Surrogate-model predictions

Formula, Space group, Case, Method, Remark, Result
zincblende silicon carbide, -, nearest-neighbor Se_C–W_C pair, ML-predicted DFT-HSE06, shallow levels aren't counted, charge-state transition level (2+/3+) under the CBM 0.46 eV
wurtzite AlN, P63mc, Ge on Al's site next to interstitial Co, surrogate DFT-HSE06, shallow levels aren't counted, charge-state transition level (-/0) under the CBM 0.65 eV
sapphire (aluminium oxide), -, nearest-neighbor F_O–Cu_i pair, ML-DFT-HSE06, shallow levels aren't counted, charge-state transition level (2+/3+) under the CBM 5.84 eV
ordered Hf0.5Zr0.5O2, Pc, "nearest-neighbor B_Zr–v_Hf pair, ordered alloy structure", ML-DFT-HSE06, shallow levels aren't counted, charge-state transition level (2-/-) under the CBM 3.76 eV
hafnium dioxide, Pca2_1, nearest-neighbor Hf_i–Mn_i pair, ML-DFT-HSE06, shallow levels aren't counted, charge-state transition level (4+/5+) under the CBM 3.07 eV
zincblende gallium antimonide, F-43m, nearest-neighbor Al_Ga–Mo_Ga pair, surrogate DFT-HSE06, shallow levels aren't counted, charge-state transition level (0/+) under the CBM 0.42 eV
α-gallium(III) nitride, -, nearest-neighbor v_Ga–N_i pair, surrogate DFT-HSE06, shallow levels aren't counted, charge-state transition level (-/0) under the CBM 0.97 eV
monoclinic gallia, -, nearest-neighbor C_Ga–Na_Ga pair, surrogate DFT-HSE06, shallow levels aren't counted, charge-state transition level (+/2+) under the CBM 3.73 eV
zircon-type hafnium orthosilicate, -, nearest-neighbor Ta_Hf–H_i pair, estimated DFT-HSE06, shallow levels aren't counted, charge-state transition level (4-/3-) under the CBM 0.34 eV
diamond cubic Si, Fd-3m, Te on Si's site next to interstitial Co, ML-estimated DFT-HSE06, shallow levels aren't counted, charge-state transition level (0/+) under the CBM 0.04 eV
hexagonal lanthanum(III) oxide, P-3m1, nearest-neighbor C_La–F_O pair, estimated DFT-HSE06, shallow levels aren't counted, charge-state transition level (2+/3+) under the CBM 4.78 eV
zincblende cadmium telluride, F-43m, nearest-neighbor F_Te–H_i pair, ML-estimated DFT-HSE06, shallow levels aren't counted, charge-state transition level (0/2+) under the CBM 0.67 eV
IGZO, P2/m, "nearest-neighbor F_O–Fe_i pair, ordered alloy structure", ML-DFT-HSE06, shallow levels aren't counted, charge-state transition level (+/2+) under the CBM 0.65 eV
α-quartz silicon dioxide, -, nearest-neighbor Zr_Si–Be_i pair, surrogate DFT-HSE06, shallow levels aren't counted, charge-state transition level (0/+) under the CBM 2.93 eV
wurtzite beryllia, -, nearest-neighbor Mg_Be–H_i pair, ML-estimated DFT-HSE06, shallow levels aren't counted, charge-state transition level (-/+) under the CBM 4.28 eV
rhombohedral lanthanum aluminum oxide, R-3c, nearest-neighbor N_O–Nb_Al pair, ML-estimated DFT-HSE06, shallow levels aren't counted, charge-state transition level (5+/6+) under the CBM 5.13 eV